# Predictions of a model fitted to DFT for possibly hypothetical materials (not simulated directly)

Zr2RuPdBi2 intermetallic (I-42d) by ML-DFT-HSE06 → predicted bandgap energy 0.97 eV
LaOAt (P4/nmm) by ML-DFT-HSE06 → predicted bandgap energy 3.94 eV
FeNbO2F4 (C2/c) by ML-DFT-HSE06 → predicted bandgap energy 4.28 eV
CaFe2(AsO4)2(OH) (Pbam) by ML-DFT-HSE06 → predicted bandgap energy 3.06 eV
CaLaMgNbO6 (P2_12_12) by ML-DFT-HSE06 → predicted bandgap energy 5.26 eV
Mg3Mn3PbBr6Cl8 (C2/m) by ML-DFT-HSE06 → predicted bandgap energy 4.50 eV
CaCeO2Te (I4mm) by ML-DFT-HSE06 → predicted bandgap energy 0.79 eV
C14H16N2O2S4 (P2_1/c) by ML-DFT-HSE06 → predicted bandgap energy 3.22 eV
CeSrAl4Nb6O24 (P-1) by ML-DFT-HSE06 → predicted bandgap energy 3.53 eV
calcium lanthanum gallium oxide Ca2LaGaO5 (P2_1/c) by ML-DFT-HSE06 → predicted bandgap energy 5.27 eV
indium tungsten nitride In3W4N6 (C2/m) by ML-DFT-HSE06 → predicted bandgap energy 0.00 eV
BaZrMn3Se2S4 (Imma) by ML-DFT-HSE06 → predicted bandgap energy 1.30 eV